These calculated values have been blurred a little, so none is exact

formula, space group, case, functional, result
diamond cubic Si, Fd-3m, B on Si's site next to a vacancy of Si, approximate HSE, "pairing energy (E_F at the VBM, energy cost of separating the pair) 1.11 eV"
Cu2O, Pn-3m, Cl on O's site next to Na on Cu's site, approximate HSE, "pairing energy (neutral pair from neutral constituents, energy cost of separating the pair) -0.12 eV"